| Formula | Symmetry | Case | Functional | Remark | Result |
|---|---|---|---|---|---|
| VNi$_8$B$_2$ | #12 | - | ML-r2SCAN meta-GGA | - | resistivity–mean free path product along the best axis 11.8 ×10⁻¹⁶ Ω m² |
| PtInSi2 | P21/c | - | ML-r2SCAN meta-GGA | - | v$_t$ 2.39 km/s |
| YLaGa | #44 | - | ML-r2SCAN meta-GGA | - | real dielectric function ε$_1$(633 nm) -1.6 |
| AgMg$_2$GaTe$_4$ | #121 | Ir$_{Ga}$ | ML-r2SCAN+rVV10, against HSE06's band edges | - | ionization energy of the deepest defect level, measured from the nearer band edge 0.94 eV |
| Nb$_2$MnPd | #139 | - | ML-r2SCAN meta-GGA | - | spin polarization at the Fermi level 0 % |
| non-crystalline HfO$_2$-TiO$_2$-Y$_2$O$_3$ (molar ratio 75.5:18.1:6.4) | - | - | ML-r2SCAN+rVV10 | a learned potential made the glass | avg. CN of cations 6.35 |
| La$_2$AlSe | #38 | - | ML-r2SCAN+rVV10 | - | σ$_{abs}$/V for a small spherical nanoparticle in water at λ = 700–1350 nm 7.86 μm²/μm³ |
| Sc$_4$Ga$_{10}$CuRu | #164 | - | ML-r2SCAN meta-GGA | - | calculated density 6.44 g/cc |